{"compound": "Fe2C(110) surface", "space_group": "Fd-3m", "method": "ML-r²SCAN", "specific surface energy [J/m^2]": 2.3}
{"compound": "Fe7Cu8SbO16(120) surface", "space_group": "C2/m", "method": "ML-r²SCAN", "VBM depth below vacuum [eV]": 4.7}
{"compound": "Zn2AuMg(110) surface", "space_group": "Fm-3m", "method": "ML-RPBE", "RPBE ΔE_ads(*H) [eV]": 0.2}
{"compound": "Pt12RhNi3", "space_group": "P4/mmm", "method": "ML-LDA", "G [GPa]": 98}